Output of a DFT surrogate

Within ML-DFT-HSE06, HfTh2Zr4Sc2As6N3 (space group P1) is found to have an estimated band gap of 0.00 eV.
Within ML-DFT-HSE06, Bi5GaSi6O21 (space group P1) is found to have an estimated band gap of 4.68 eV.
Sr8Zn7CdO16 (space group I-4m2) was studied in ML-DFT-HSE06, where its estimated band gap equals 3.05 eV.
Within ML-DFT-HSE06, AgCu3I4 (space group Pmn21) is found to have an estimated band gap of 2.60 eV.